These calculated values have been blurred a little, so none is exact.

The approximate r²SCAN+rVV10 with HSE06 band edges data give the barrier height for electrons going from C to MnPS3 for the MnPS3 (001) [C2/m]/C (100) [Fd-3m] interface as about -2.49 eV.
This section concerns the BaSrTi2O6 (110) [I4mm] [perovskite (100)]/Cs2O (10-14) [R-3m] interface, whose barrier height for electrons going from Cs2O to BaSrTi2O6 in approximate r²SCAN+rVV10 with HSE06 band edges is about 0.14 eV.
The table lists the approximate r²SCAN+rVV10 with HSE06 band edges barrier height for electrons going from CaS to PrScO3 for the PrScO3 (101) [Pnma]/CaS (100) [Fm-3m] interface (remark: 4f levels left out) as 0.25 eV.
For the InN (10-10) [P6_3mc]/Si2N2O (100) [Cmc2_1] interface, we find the approximate r²SCAN+rVV10 with HSE06 band edges barrier height for electrons going from Si2N2O to InN to be about -4.80 eV.
Property: barrier height for electrons going from ZnGeO3 to PbS; system: the PbS (111) [Fm-3m]/ZnGeO3 (0001) [R-3] interface; approximate r²SCAN+rVV10 with HSE06 band edges value: -0.28 eV.
Applied to the RbYS2 (10-14) [R-3m]/Cu2O (110) [Pn-3m] interface, approximate r²SCAN+rVV10 with HSE06 band edges gives the barrier height for electrons going from Cu2O to RbYS2 as about 0.04 eV.
Note on the PbSe (110) [Fm-3m]/GaP (110) [F-43m] interface: barrier height for electrons going from GaP to PbSe with approximate r²SCAN+rVV10 with HSE06 band edges is -1.6 eV.
Note that the approximate r²SCAN+rVV10 with HSE06 band edges barrier height for electrons going from BaCu2S2 to LaCuO2 for R-3m LaCuO2(01-12) on Pnma BaCu2S2(001) is about 0.3 eV.
Going by approximate r²SCAN+rVV10 with HSE06 band edges, the barrier height for electrons going from La2Sn2O7 to TiO2 for the TiO2 (112) [I4_1/amd]/La2Sn2O7 (100) [Fd-3m] interface should be 0.30 eV.
